compound; method; remark; n-SBH [eV]
Pd2Ge/CdTe(001) contact; ML-r2SCAN with HSE06 band edges; this method failed a lab check; 0.42
NbZn3/3C-SiC(110) contact; ML-r2SCAN with HSE06 band edges; this method failed a lab check; 0.55